Estimates, from a fitted model

For each compound: ML-estimated melting point [K]; ML-estimated polycrystalline Young's modulus [gigapascals]; ML-estimated highest Γ-point phonon frequency [cm⁻¹]; ML-estimated atomic volume [Å³]
H4PtN4 | 493 30.8 3034 9.77
PdIrBr6 | 523 20.9 254 27.7
Na8CeO6 | 1287 87 476 14.18
Sn12Te9Ir2PtPb3 | 979 74 169 28.0
Tl2BrF5 | 616 31.4 502 17.89
Ag8CeO6 | 1176 53 532 15.19
SrY | 1199 27.7 125 42.6
Ag3Mo | 1313 124 206 16.62
Hf3Tl4Se14 | 1103 37.7 253 27.1
N0.97Ga0.03 [Fd-3m, #227] | 150 6.7 2551 18.81
Mn2B6As3 | 1635 244 823 11.40
CePt2 | 2130 168 208 19.33
Ru2MnO6 | 1623 239 731 10.22
Si2Os | 1932 298 509 13.99
LaYSn3Os3 | 1921 137 252 21.6
Na3CeF6 | 1140 65 467 14.21
SrLa2IrS6 | 1718 85 363 22.5
EuBr2 | 1044 32.5 146 31.8
RbCaI3 | 845 17.6 179 42.6
SrLi2Si5O12 [Ia-3d] | 1440 127 1170 11.65
Ir2Rh15O15 | 1477 172 612 11.22
K2TcBr6 | 856 19.1 255 31.2
KNa2ScF6 | 1108 58 552 14.65
TaGa2 | 1503 192 273 17.03